These calculated values have been blurred a little, so none is exact

When H interstitial migration in tetragonal stannous oxide (1+ charge state) is calculated with approximate DFT-r2SCAN, the E_mig within the (0 0 1) plane is 0.44 eV.
We ran approximate DFT-HSE06 on Pt interstitial migration in zinc-blende ZnS (neutral charge state) and found that its 3D migration barrier is 1.08 eV.
When the Ga–vacancy pair moving on the Zn sublattice in zinc-blende ZnTe (1- charge state) is calculated with approximate DFT-r2SCAN, the 3D migration barrier is 1.53 eV.
When the Hf–vacancy pair moving on the Ga sublattice in zinc-blende gallium(III) arsenide (2- charge state) is calculated with approximate DFT-HSE06, the 3D migration barrier is 2.23 eV.